About these data: all values are estimated by a machine-learned model of the named method and are neither calculated nor measured. Some random noise has been added.

The ML-HSE06 value of the pairing energy (isolated neutral defects minus neutral pair, positive if bound) for the nearest-neighbour pair of the Sr-on-Si substitution and an interstitial F atom in SiGe is 1.5 eV.
Going by ML-HSE06, the interstitial detachment energy (cost of moving the added interstitial far from the cluster, all species neutral) for O at an interstitial site added to a cluster of two In substituted next to a vacancy in germanium should be 1.6 eV.
We consider silicon containing an interstitial Al atom and a single Cu interstitial as nearest neighbours, for which the ML-HSE06 neutral-pair binding energy (positive when the pair is more stable than its separate neutral parts) is 0.71 eV.
At the ML-HSE06 level, the capture energy (drop in energy on adding one neutral interstitial to the neutral cluster) for the Au interstitial trapped by a vacancy with two Sn on neighbouring lattice sites in silicon is 4.4 eV.
We report the ML-HSE06 defect-pair binding energy (all species neutral, positive for attraction) for Zr at a site normally held by Si with the Cl_Si substitutional defect as its nearest neighbour in Si as 2.4 eV.
The ML-HSE06 result for the neutral-pair binding energy of B occupying one Ge site next to Re substituting for Ge in SiGe (F-43m) is -0.1 eV.
Q: What is the ML-HSE06 defect-pair binding energy (all species neutral, positive for attraction) for B at a site normally held by Ge and the Hf_Si substitutional defect on neighbouring sites in SiGe, ordered as zinc blende (the real alloy is random)? A: 0.6 eV.
